Surrogate-model predictions

{"compound": "m-HfO2", "system": "one Si atom in place of a host Hf atom and an extra Ni atom between lattice sites side by side", "method": "ML-estimated HSE06", "remark": "shallow levels aren't counted", "transition level for 0/-1 relative to the VBM [eV]": 4.76}
{"compound": "2H-AlN", "system": "nearest-neighbor pair of manganese substituting for aluminum and calcium replacing an aluminum atom", "method": "surrogate HSE06", "E_B (neutral) [eV]": 1.13}
{"compound": "4H-SiC", "system": "0 state of F_Si–V_Si pair", "method": "ML-r2SCAN", "long-range migration barrier [eV]": 6.47}
{"compound": "silicon", "system": "nearest-neighbour configuration of O occupying one Si site and Lu on the Si sublattice", "method": "surrogate HSE06", "remark": "shallow levels aren't counted", "+1/0 charge-state transition energy above the VBM [eV]": 0.65}
{"compound": "wurtzite BeO", "system": "F on O's site next to Na on Be's site", "method": "ML-predicted HSE06", "neutral complex dissociation energy [eV]": 8.76}
{"compound": "bixbyite In2O3", "space_group": "Ia-3", "system": "C_O-Li_i pair", "method": "estimated HSE06", "remark": "shallow levels aren't counted", "distance of the +7/+5 level below the conduction band [eV]": 1.5}
{"compound": "alpha-quartz SiO2", "system": "C interstitial adjacent to a vanadium interstitial", "method": "surrogate HSE06 hybrid DFT", "remark": "shallow levels aren't counted", "trap level E_t − E_v (+3/+4) [eV]": 0.66}
{"compound": "monoclinic ZrO2", "system": "+3 state of vacancy-mediated As_O (V_O partner)", "method": "surrogate r2SCAN", "migration barrier [eV]": 2.59}
{"compound": "cubic BN", "system": "Hf on the B sublattice immediately neighbouring a vacancy left by a missing N atom", "method": "surrogate HSE06", "pair binding energy for a Fermi level at the conduction band's bottom [eV]": 5.96}
{"compound": "rutile SnO2", "space_group": "P42/mnm", "system": "Mg at a Sn site next to a V_O vacancy", "method": "ML-estimated HSE06", "binding energy in the neutral charge state [eV]": 5.06}
{"compound": "alpha-Al2O3", "space_group": "R-3c", "system": "O substituting for Al as a nearest neighbour of Fe substituting for Al", "method": "estimated HSE06", "binding energy (positive if they attract) (Fe_Al(-1) + O_Al(-3) → Fe_Al–O_Al(-4)) [eV]": 0.27}
{"compound": "wurtzite GaN", "system": "complex of Y replacing a Ga atom and interstitial N", "method": "ML-predicted HSE06", "remark": "shallow levels aren't counted", "location of ε(+1/0) above the valence band edge [eV]": 1.71}